Estimates for ideal, clean interfaces

Task: estimate the estimated r2SCAN+rVV10 result for rhombohedral PdCoO2(01-15) on top of tetragonal indium(101).
Answer: work of separation 2.6 J/m²

Q: What does estimated r2SCAN+rVV10 give for tetragonal Nb5Ge3(110) on top of cubic LaPb3(100)?
A: The work of separation is 2.23 J/m².

Q: What does estimated r2SCAN+rVV10 give for orthorhombic BaPd(010) on top of hexagonal zirconium diboride (11-20)?
A: The work of separation is 1.78 J/m².

Q: What does estimated r2SCAN+rVV10 give for Fm-3m Al(100) on Im-3m Fe(111)?
A: The work of separation is 4.08 J/m².